Calculated results with some random noise added

| compound | symmetry | case | functional | remark | result |
|---|---|---|---|---|---|
| monoclinic zirconia | - | Ga_Zr-F_i associate | approximate HSE06 | the host may rearrange around F_i(0); F_i can rearrange into a lower defect | binding energy E_b (Ga_Zr (q = 0) + F_i (q = 0) -> (Ga_Zr-F_i) (q = 0), positive if bound) 2.56 eV |
| alpha-quartz silica | No. 154 | C_O-Li_i associate | approximate HSE06 | - | acceptor ionization energy (0/-) 4.82 eV |
| baddeleyite-type hafnium oxide | - | Ca_Hf-Zr_Hf associate | approximate HSE06 | the host may rearrange around Ca_Hf–Zr_Hf(0) | (0/2-) defect level below the bottom of the conduction band 4.12 eV |
| theta-alumina | - | Si_Al-Vac_O associate | approximate HSE06 | Si_Al–v_O(+3) has rearranged away from the named sites | binding energy E_b (Si_Al (q = +1) + Vac_O (q = +2) -> (Si_Al-Vac_O) (q = +3), positive if bound) -0.68 eV |